Properties predicted by machine learning for materials that may not exist (not first-principles results)

| formula | symmetry | method | electron effective mass along c [m0] |
|---|---|---|---|
| tetragonal niobium oxide trifluoride (NbOF3) | P-42_1m | ML-r²SCAN+rVV10 | 0.91 |
| tetragonal CsCuWTe4 | I-4 | ML-r2SCAN | 1.45 |
| K2CuSnSe4 | I-42m | ML-r²SCAN+rVV10 | 1.18 |
| monoclinic Al7Zn7Ga7Cu3O32 | Pm | ML-r²SCAN+U | 8.1 |
| monoclinic CrSn(SO4)2 | C2/m | ML-r²SCAN+U | 3.4 |
| tetragonal FrCsRb4Ca4Br14 | I4/mmm | ML-r²SCAN+rVV10 | 0.45 |
| tetragonal HfZrZn2Ni2O10 | P4/mbm | ML-r²SCAN+U | 0.98 |
| hexagonal tellurium(VI) oxide (TeO3) | P6_3/mcm | ML-r2SCAN | 0.33 |
| CeCdPa2O8 | I-4m2 | ML-r2SCAN | 19.4 |
| trigonal LaCuSeS | P3m1 | ML-r2SCAN | 1.48 |
| Ca5Ta4O15 | P-3c1 | ML-r2SCAN | 6.2 |
| orthorhombic NaLa4TlCu2S10 | Cmc2_1 | ML-r2SCAN | 2.9 |
| CsYSe2O8 | P-3m1 | ML-r2SCAN | 1.02 |
| rhombohedral Ca2CrCd2O7 | R3 | ML-r2SCAN | 12.2 |
| rhombohedral NaYTeS | R3m | ML-r2SCAN | 0.65 |
| triclinic Pb2AgI7 | P-1 | ML-r²SCAN+rVV10 | 0.83 |
| orthorhombic K8Sr2Li3Sb2P3 | Cmcm | ML-r²SCAN+rVV10 | 0.29 |
| rhombohedral NaNdS2 | R-3m | ML-r2SCAN | 0.68 |
| monoclinic Au2Ga2SeS3 | C2 | ML-r2SCAN | 0.31 |
| orthorhombic Rb3CoGe4 | Pmmn | ML-r2SCAN | 0.67 |
| triclinic Sr2Tl2Cl3F3 | P-1 | ML-r²SCAN+rVV10 | 0.87 |
| tetragonal Ba7SrZnSb5 | P-4 | ML-r²SCAN+rVV10 | 1.04 |
| InTa7O19 | P-6c2 | ML-r2SCAN | 0.82 |
| monoclinic LaYGeO4 | P2_1 | ML-r²SCAN+rVV10 | 1.43 |
| monoclinic tantalum(V) fluoride (TaF5) | Cc | ML-r²SCAN+rVV10 | 4.6 |
| Li2GeTeS2 | Cmc21 | ML-r2SCAN | 0.63 |
| orthorhombic Na3P11 | Pbcn | ML-r2SCAN | 1.01 |
| stillwellite-type barium borophosphate | - | ML-r2SCAN | 0.49 |
| tetragonal EuMg2H7 | P4_12_12 | ML-r2SCAN | 4.1 |
| hexagonal Mo(OH)I | P6_3mc | ML-r2SCAN | 3.3 |
| Mg4Si6O6N6Te | C2/c | ML-r2SCAN | 0.39 |
| Ba2MnCeN5 | Cmc21 | ML-r2SCAN | 8.4 |